Approximate values from a learned model for known or invented materials

ML-r2SCAN shifted to the HSE06 gap with spin–orbit coupling predicts that Cd3Te2Se (space group P3m1) has an E_onset (direct absorption, α = 1/μm) of 1.04 eV. ML-r2SCAN shifted to the HSE06 gap predicts that NaSb(VO4)2 (space group C2/m) has an E_onset (direct absorption, α = 1/μm) of 4.62 eV. ML-r2SCAN+U shifted to the HSE06 gap predicts that Ba9Pa8V4Ga3O36 (space group R-3m) has an E_onset (direct absorption, α = 1/μm) of 1.32 eV. ML-r2SCAN+rVV10 shifted to the HSE06 gap predicts that Rb2SrPuTe4 (space group P2/m) has an E_onset (direct absorption, α = 1/μm) of 1.00 eV.